Estimated by a model fitted to DFT

compound	symmetry	case	functional	migration barrier [eV]
4H-SiC	-	diffusion of the O_Si-Vac_Si complex, q = +1	ML-r2SCAN meta-GGA	7.1
ZrO2	P42/nmc	In migration by the interstitial mechanism, tetragonal, charge +1	ML-r2SCAN meta-GGA	1.39
fluorite-type NiSi2	-	diffusion of the Ga_Si-Vac_Si complex	ML-predicted r2SCAN meta-GGA	1.92
Ge	-	nickel diffusing interstitially, q = +2	ML-estimated r2SCAN meta-GGA	0.43
MgO	-	platinum diffusing interstitially, q = +2	surrogate r2SCAN meta-GGA	1.37
garnet Y3Al5O12	-	hafnium diffusing interstitially, q = +2	ML-r2SCAN meta-GGA	1.36
zinc blende BN	-	gold diffusing interstitially, q = -1	ML-HSE06 hybrid DFT	2.16
ZnSe	-	indium diffusing interstitially, q = +3	surrogate r2SCAN meta-GGA	1.28
GaSb	F-43m	Co migration by the interstitial mechanism, zinc-blende, charge +3	surrogate r2SCAN meta-GGA	0.84
Si	-	titanium diffusing interstitially, q = +2	ML-estimated r2SCAN meta-GGA	1.54
monoclinic HfO2	-	chromium diffusing interstitially, q = +1	ML-predicted r2SCAN meta-GGA	2.95
AlAs	-	diffusion of the O_As-Vac_As complex, q = +2	ML-r2SCAN meta-GGA	2.55
InP	-	titanium diffusing interstitially, q = +1	surrogate r2SCAN meta-GGA	1.34
ordered zinc blende InGaAs2	-	chromium diffusing interstitially, q = 0	surrogate r2SCAN meta-GGA	0.37
ordered ferroelectric HfZrO4	-	calcium diffusing interstitially, q = +2	surrogate HSE06 hybrid DFT	2.19
TiO2	P42/mnm	I migration by the vacancy mechanism, rutile, on O's site, paired with a vacancy of O, charge +1	estimated HSE06 hybrid DFT	2.79